Surrogate-model predictions for materials that may not exist (not calculations)

When Al0.125Ga0.875As/In0.25Al0.75As0.25Sb0.75 on GaAs(001) is calculated with ML-HSE06 + SOC (remark: this method failed a lab check), the hole barrier from the first layer into the second is -0.8 eV. When the In0.0625Ga0.9375As0.4375P0.5625/Al0.75Ga0.25As0.5P0.5 interface (substrate: InAs(110)) is calculated with ML-HSE06 + SOC (remark: this method failed a lab check), the hole barrier from the first layer into the second is 0.3 eV. When the Mg0.25Zn0.75O/In0.125Al0.3125Ga0.5625N interface (substrate: AlN(10−10)) is calculated with ML-HSE06 + SOC (remark: this method failed a lab check), the hole barrier from the first layer into the second is -0.1 eV. When the AlP0.0625Sb0.9375/In0.6875Al0.3125As0.1875Sb0.8125 interface (substrate: GaSb(001)) is calculated with ML-HSE06 + SOC (remark: this method failed a lab check), the hole barrier from the first layer into the second is -0.4 eV. We ran ML-HSE06 + SOC on the In0.375Ga0.625As/Al0.9375Ga0.0625As0.875Sb0.125 interface (substrate: GaAs(001)) (remark: this method failed a lab check) and found that its hole barrier from the first layer into the second is 0.4 eV. When the Al0.5625Ga0.4375N/In0.0625Al0.9375N interface (substrate: Al0.25Ga0.75N(0001)) is calculated with ML-HSE06 + SOC (remark: this method failed a lab check), the hole barrier from the first layer into the second is 0.2 eV. We ran ML-HSE06 + SOC on the GaP/Al0.25Ga0.75As0.6875Sb0.3125 interface (substrate: AlAs(001)) (remark: this method failed a lab check) and found that its hole barrier from the first layer into the second is -0.6 eV. We ran ML-HSE06 + SOC on the GaAs0.0625Sb0.9375/Hg0.1875Cd0.8125S interface (substrate: InP(001)) (remark: this method failed a lab check) and found that its hole barrier from the first layer into the second is 1.9 eV. We ran ML-HSE06 + SOC on the GaAs/In0.1875Ga0.8125As interface (substrate: InAs(001)) (remark: this method failed a lab check) and found that its hole barrier from the first layer into the second is 0.1 eV. We ran ML-HSE06 + SOC on the Zn0.125Mg0.875S0.875Se0.125/GaSb interface (substrate: In0.125Al0.875As(001)) (remark: this method failed a lab check) and found that its hole barrier from the first layer into the second is -2.5 eV. When Si0.15625Ge0.84375/Si0.21875Ge0.6875Sn0.09375 on Si0.6875Ge0.3125(110) is calculated with ML-HSE06 + SOC (remark: this method failed a lab check), the hole barrier from the first layer into the second is -0.2 eV. When the AlAs0.5Sb0.5/In0.0625Al0.9375As interface (substrate: InP(001)) is calculated with ML-HSE06 + SOC (remark: this method failed a lab check), the hole barrier from the first layer into the second is 0.4 eV.